Formula & Symmetry & Theory & Elastic stiffness constant C$_{44}$ [GPa] \\
\hline
monoclinic Bi$_{3}$GeNbO$_{9}$ & P2$_{1}$ & ML-r2SCAN & 52.2 \\